Calculated results with some random noise added

Compound & Space group & Case & Functional & Binding energy with pair and constituents neutral [eV] \\
\hline
monoclinic HfO2 & P21/c & interstitial Li in the first coordination shell of Sc substituting for Hf & approximate HSE06 & 5.35 \\